Predictions of a model fitted to DFT for materials that may not exist (not calculations):

When a single boron impurity atom in Ge (germanium) (I4_1/amd, tetragonal) is calculated with ML-DFT (r2SCAN), the heat of solution with respect to the pure elemental solute is 1.44 eV.

When Ru(10-10) on top of BiI3(01-12) is calculated with ML-r2SCAN+rVV10 with HSE06 band edges (remark: this method failed a lab check), the Schottky barrier to the conduction band is 0.49 eV.

When a native W interstitial (W_i) in W2BaLi2O8 (P2_1/c, monoclinic) is calculated with ML-hybrid DFT (HSE06) (remark: further charges may be stable), the (+/0) charge transition level above the VBM is 4.58 eV.

When the c-BN(110)/Y5Si3 interface is calculated with ML-DFT (r2SCAN), the specific interfacial energy is 2.66 J m⁻².

When gold containing dissolved technetium at 750 kelvin is calculated with ML-DFT (r2SCAN), the grain-boundary segregation free energy ΔG_seg is -0.10 eV.

When a TiScC2(10-14) slab (R-3m, rhombohedral) is calculated with ML-DFT (r2SCAN), the H adsorption energy (r2SCAN) is -1.63 eV.

When a-Sn0.18Pb0.17Se0.65 is calculated with ML-r2SCAN with HSE06's shift (remark: a learned potential made the glass; this method failed a lab check), the predicted optical gap E_opt from Tauc extrapolation is 1.05 eV.

When Sr3LaPd4 (P4/mmm) is calculated with ML-DFT (r2SCAN), the modulus of rigidity (G) is 20.8 GPa.

We ran ML-DFT (r2SCAN) on the Cd2SeTe(110)/AuIn2 interface and found that its specific interfacial energy is 0.51 J m⁻².

We ran ML-DFT (r2SCAN) on Sr2Fe4Si7Ag2Pd14 (P3m1) and found that its free-carrier plasma frequency is 2.94 eV.

When Cu2Si4AgGe2 (C2/c, monoclinic) is calculated with ML-DFT (r2SCAN), the predicted band-gap energy is 0.00 eV.

We ran ML-DFT (PBEsol) on Ti4GeB4N (P63/mmc) and found that its electron-phonon resistivity at 300 K is 36.7 μΩ cm.